Estimates for ideal, clean interfaces

| Formula | Functional | Remark | Result |
|---|---|---|---|
| P42/n Hf3Ge(100) on Fm-3m KBr(100) | estimated r2SCAN+rVV10 | this method failed a lab check: work of separation | work of interfacial separation 0.7 J m-2 |
| Fm-3m copper (110)/P6/mmm scandium diboride (10-11) interface | estimated r2SCAN+rVV10 | - | work of interfacial separation 3.1 J m-2 |
| R-3m strontium cyanamide (01-12)/Pnma germanium selenide (100) interface | estimated r2SCAN+rVV10 | - | work of interfacial separation 0.4 J m-2 |
| R-3 Mo3Te4(11-20) on P63/mmc Ru(10-10) | estimated r2SCAN+rVV10 | - | work of interfacial separation 2.4 J m-2 |
| P63/mmc thallium (10-10)/Fm-3m scandium arsenide (100) interface | estimated r2SCAN+rVV10 | - | work of interfacial separation 0.8 J m-2 |
| sodium (110)/Ta-ended ε-TaN-type tantalum nitride (0001) interface | estimated r2SCAN+rVV10 | this method has passed no lab check, and failed one on pairs that react | work of separation (WoS) 2.1 J m-2 |
| P63/mmc Ti2AlN (0001)/Fd-3m YNi2 (111) interface | estimated r2SCAN+rVV10 | - | work of interfacial separation 3.7 J m-2 |
| Fd-3m magnesium aluminate (100)/Immm K2PtS2 (001) interface | estimated r2SCAN+rVV10 | - | work of interfacial separation 0.7 J m-2 |
| P63/mmc titanium (10-11)/P63/mmc molybdenum disulfide (0001) interface | estimated r2SCAN+rVV10 | this method failed a lab check: work of separation | work of interfacial separation 2.7 J m-2 |
| Pnma NiGe(001) on P42/mnm Ti2N(110) | estimated r2SCAN+rVV10 | - | work of interfacial separation 4.1 J m-2 |
| I4/mcm ditantalum boride (101)/I4/m Ti5Te4 (110) interface | estimated r2SCAN+rVV10 | - | work of interfacial separation 2.1 J m-2 |
| Fm-3m Na2Te(110) on R-3m B6P(10-11) | estimated r2SCAN+rVV10 | - | work of interfacial separation 1.2 J m-2 |
| Fm-3m gold (100)/Pm-3m rubidium calcium fluoride (110) interface | estimated r2SCAN+rVV10 | this method failed a lab check: work of separation | work of interfacial separation 0.5 J m-2 |
| I4/mmm TaNi2 (112)/R-3m Ti5Al2C3 (0001) interface | estimated r2SCAN+rVV10 | - | work of interfacial separation 4.7 J m-2 |
| Cmcm Fe3Al2Si4(010) on P3121 AlPO4(10-10) | estimated r2SCAN+rVV10 | this method failed a lab check: work of separation | work of interfacial separation 1 J m-2 |
| molybdenum (110)/diamond-type carbon (001) interface | estimated r2SCAN+rVV10 | this method failed its lab check | work of separation (WoS) 4.2 J m-2 |